Surrogate-model predictions

monoclinic hafnium(IV) oxide, pair made of a Hf antisite on the O site and interstitial vanadium by estimated DFT-HSE06 => association energy for Fermi level at the host's own trapped hole's level (positive = bound) -3.93 eV
alpha-quartz silicon(IV) oxide (P3221, trigonal), pair made of a Ga-on-Si substitution and interstitial N by ML-estimated DFT-HSE06 (remark: shallow levels aren't counted) => donor level (+/0) above Ev 1.86 eV
ordered zinc-blende Si0.5Ge0.5, Sn interstitial migration, 1+ charge state by surrogate DFT-r2SCAN => migration barrier 1.36 eV
2H-moly disulfide, pair made of a Br-on-S substitution and interstitial vanadium by ML-predicted DFT-HSE06 (remark: shallow levels aren't counted) => donor level (+/0) above Ev 1.29 eV
zinc-blende aluminium arsenide, pair made of a Se-on-As substitution and a Ta-on-Al substitution by surrogate DFT-HSE06 => association energy for EF at midgap (positive = bound) 0.07 eV
rutile tin(IV) oxide, Br interstitial migration, 1+ charge state by ML-estimated DFT-r2SCAN => migration barrier 0.51 eV
zinc-blende carborundum, pair made of a Be-on-Si substitution and a Pd-on-Si substitution by ML-estimated DFT-HSE06 (remark: shallow levels aren't counted) => triple acceptor level (2−/3−) above Ev 2.08 eV
h-BN (P63/mmc), Ba on B's site next to La on B's site by ML-predicted DFT-HSE06 => association energy for Ba_B (q = 0) + La_B (q = 0) -> (Ba_B–La_B) (q = 0) (positive = bound) 1.44 eV